{"compound": "Rh2Hf2Co7", "space_group": "Immm", "method": "ML-r2SCAN meta-GGA", "reflectance (650 nm) [%]": 59}
{"compound": "LaGa2Ag2Pt8", "space_group": "I4/mmm", "method": "ML-r2SCAN meta-GGA", "reflectance (550 nm) [%]": 56}